Surrogate-model predictions for materials that may not exist (not first-principles results).

Crystal, Theory, Remark, E_form [eV/atom]
amorphous As43Ge13Se44, ML-r2SCAN+D3, a learned potential made the glass, -0.03
"amorphous Se-As-Si (30 at.% As and 7 at.% Si, balance Se)", ML-r2SCAN+D3, a learned potential made the glass, -0.10
amorphous Si65La26Al9 oxide, ML-DFT-r2SCAN, a learned potential made the glass, -3.16
"amorphous S-Ge-As-Si-Se (23 at.% Ge, 23 at.% As, 10 at.% Si and 5 at.% Se, balance S)", ML-r2SCAN+D3, a learned potential made the glass, -0.21
amorphous As13Sb8Si79, ML-r2SCAN+D3, a learned potential made the glass, -0.31
"amorphous Se-Ge-Ga-Si (27 at.% Ge, 9 at.% Ga and 4 at.% Si, balance Se)", ML-r2SCAN+D3, a learned potential made the glass, -0.29
"amorphous Se-Si-Te (26 at.% Si and 14 at.% Te, balance Se)", ML-r2SCAN+D3, a learned potential made the glass, -0.28
"amorphous As-Se-Si-Ge (37 at.% Se, 10 at.% Si and 5 at.% Ge, balance As)", ML-r2SCAN+D3, a learned potential made the glass, -0.06
amorphous Sr29.2Ga14.9Y3.8O41.7N10.4, ML-DFT-r2SCAN, a learned potential made the glass, -2.37
amorphous Si25.1Ta7.5Al3.2O44.2N19.9, ML-DFT-r2SCAN, a learned potential made the glass, -2.25
amorphous Mg28.6Si16.1Ti1.4O34.5N19.4, ML-DFT-r2SCAN, a learned potential made the glass, -2.22
"amorphous Te-Ge-Se-Si (31 at.% Ge, 19 at.% Se and 18 at.% Si, balance Te)", ML-r2SCAN+D3, a learned potential made the glass, -0.01
"amorphous Se-As-Ga (24 at.% As and 12 at.% Ga, balance Se)", ML-r2SCAN+D3, a learned potential made the glass, -0.17
"amorphous Te-As-Ge-Si (25 at.% As, 15 at.% Ge and 14 at.% Si, balance Te)", ML-r2SCAN+D3, a learned potential made the glass, 0.07
amorphous AsSe, ML-r2SCAN+D3, a learned potential made the glass, 0.00
amorphous aluminum silicon yttrium oxide (Al0.64Si0.19Y0.17O1.595), ML-DFT-r2SCAN, a learned potential made the glass, -3.21